compound  theory  remark  result
delafossite-type PtCoO₂(112̄0)/In(101) interface  ML-r²SCAN+rVV10  this method failed a lab check  interfacial cleavage energy 1.97 J/m²
fluorite-type CdF₂(111)/Rh(111) interface  ML-r²SCAN+rVV10 with HSE06 band edges  -  Schottky barrier height for electrons 0.84 eV
Au(111) on Si-ended Ti3SiC2(0001) (312 MAX structure)  ML-r²SCAN+rVV10  this method failed a lab check  interfacial cleavage energy 2.61 J/m²
Au₅Sn on Ga₂AsP(110)  ML-r²SCAN with HSE06 band edges  this method failed a lab check  Schottky barrier height for electrons 1.29 eV